Surrogate-model predictions

{"compound": "film of hexagonal NbB2(0001) on tetragonal BaSrTi2O6(110) [perovskite (100)]", "method": "surrogate r²SCAN+rVV10", "remark": "this method failed a lab check: work of separation", "work of interfacial separation [J/m²]": 2.93}
{"compound": "film of tetragonal AuI(001) on orthorhombic Ba3P4(110)", "method": "surrogate r²SCAN+rVV10", "work of interfacial separation [J/m²]": 0.51}
{"compound": "film of cubic ZrMo2(110) on cubic LiI(110)", "method": "surrogate r²SCAN+rVV10", "remark": "this method failed a lab check: work of separation", "work of interfacial separation [J/m²]": 0.95}
{"compound": "Pnma TiSi(001) on Fm-3m HfC(100)", "method": "surrogate r²SCAN+rVV10", "work of interfacial separation [J/m²]": 2.46}
{"compound": "P4mm BaTiO3(110) on Pnma Ca3AsN(100)", "method": "surrogate r²SCAN+rVV10", "work of interfacial separation [J/m²]": 0.95}
{"compound": "film of cubic PdSb2(111) on cubic YMg(111)", "method": "surrogate r²SCAN+rVV10", "work of interfacial separation [J/m²]": 3.2}
{"compound": "Pm-3m NdHg(111) on Pm-3m MgAg(100)", "method": "surrogate r²SCAN+rVV10", "work of interfacial separation [J/m²]": 1.73}
{"compound": "film of cubic InSb(111)A on cubic Rb2S(111)", "method": "surrogate r²SCAN+rVV10", "work of interfacial separation [J/m²]": 0.4}
{"compound": "film of cubic TiW(100) [bcc (100)] on hexagonal Ti3Al(10-10)", "method": "surrogate r²SCAN+rVV10", "work of interfacial separation [J/m²]": 3.98}
{"compound": "film of cubic HfRu(100) on cubic KMgF3(100)", "method": "surrogate r²SCAN+rVV10", "remark": "this method failed a lab check: work of separation", "work of interfacial separation [J/m²]": 0.92}
{"compound": "film of cubic YAg(100) on triclinic CaGe2O5(10-1)", "method": "surrogate r²SCAN+rVV10", "remark": "this method failed a lab check: work of separation", "work of interfacial separation [J/m²]": 4.05}
{"compound": "Cm AlGa3N4(010) [wurtzite (11-20)] on I41/amd TiO2(112)", "method": "surrogate r²SCAN+rVV10", "work of interfacial separation [J/m²]": 2.11}
{"compound": "film of hexagonal PdTe(10-10) on orthorhombic PdGe(101)", "method": "surrogate r²SCAN+rVV10", "work of interfacial separation [J/m²]": 1.53}
{"compound": "Fm-3m Pb(111) on P63/mmc LaSeF(0001)", "method": "surrogate r²SCAN+rVV10", "remark": "this method failed a lab check: work of separation", "work of interfacial separation [J/m²]": 0.5}
{"compound": "Pm-3m PrCd(100) on P6322 BaAl2O4(0001)", "method": "surrogate r²SCAN+rVV10", "remark": "this method failed a lab check: work of separation", "work of interfacial separation [J/m²]": 1.81}
{"compound": "film of cubic TiN(100) on tetragonal RbN3(112)", "method": "surrogate r²SCAN+rVV10", "remark": "this method failed a lab check: work of separation", "work of interfacial separation [J/m²]": 0.72}